Compound, Space group, System, Method, Remark, Result
trigonal Ca2Cr2Ba3As4, P-3m1, -, ML-r2SCAN+rVV10, without LO-TO splitting, highest zone-center phonon frequency 253 cm⁻¹
amorphous Ta oxynitride with 32% N, -, -, ML-DFT (r2SCAN), a learned potential made the glass, static dielectric constant 24.0
orthorhombic Cd2MgS3, Cmc21, -, ML-r2SCAN+rVV10, -, mean lattice thermal conductivity with one isotope of each element at 300 K by the Boltzmann equation in r2SCAN 6.3 W/(m K)
tetragonal ZnNaN, P4/nmm, Na self-interstitial, ML-hybrid DFT (HSE06), further charges may be stable, transition level above valence band (+1/0) 1.38 eV
orthorhombic AuGaSc3Mg2, Imm2, -, ML-DFT (r2SCAN), -, shear modulus 39.8 GPa
"interface of GaAs with InAs, (001) orientation, at the in-plane lattice constant of In0.75Al0.25As", -, -, ML-HSE06 + spin-orbit coupling, this method failed a lab check, hole barrier from the first layer into the second 0.16 eV
monoclinic Ni3S4, C2/m, -, ML-r2SCAN+rVV10, -, formation energy -0.44 eV per atom
Y3Sb gate on a-Al2O3, -, -, ML-DFT (r2SCAN), a learned potential made the glass; this method failed a lab check, effective work function 3.35 eV